The numbers that follow are not calculations or measurements: all are machine-learned estimates of what the specified method would give. Some random noise has been added.

Checked the ML-estimated HSE06 complex binding energy for neutral pair from neutral constituents (energy released on pairing) for Cd on In's site next to interstitial vanadium in InGaZnO4 (P2/m, an ordered alloy) and got about 3.6 eV.
Q: What is the ML-estimated r2SCAN work of adhesion (energy per area to part the interface into relaxed surfaces, leaving the impurity where the energy is lower) for Al(001) deposited over 5.1e14 Si atoms per square centimetre on MgO(001) (rock salt type) (remark: not checked against measurements)? A: 0.0 J/m².
Modelling the Na(110)-on-LaAlO3(10-10) (rhombohedral perovskite type) interface carrying Al at an areal density of 7.1 nm^-2 (remark: not checked against measurements) with ML-estimated r2SCAN, one finds that the interfacial work of separation is 0.8 J/m².
The work of adhesion (energy per area to part the interface into relaxed surfaces, leaving the impurity where the energy is lower) obtained with ML-estimated r2SCAN for the Ir(111)/VN(001) (rock salt type) interface with an amount of S equivalent to 0.21 ML (remark: not checked against measurements) is about 0.52 J/m².
In the ML-estimated r2SCAN description of a single Cu interstitial in the interfacial region of Yb/Si(110) (remark: an idealized interface), the solute segregation energy (energy with the dopant at its preferred interface site less that with it in the semiconductor) is -2.02 eV.
This section concerns Te occupying one Si site at the interface that Si(001) forms with TiIr3 (remark: an idealized interface), whose interface segregation energy (lowest-energy interface site minus semiconductor bulk site) in ML-estimated r2SCAN is -1.14 eV.
